According to ML-r²SCAN, the (010) surface of BiBTiO5 [Amm2] has a surface formation energy of 0.72 J/m2.

At the ML-r²SCAN level, Mo2Rh [P-3m1, trigonal] shows an orientation-averaged linear expansion coefficient α(300 K) of 7.2 10⁻⁶/K.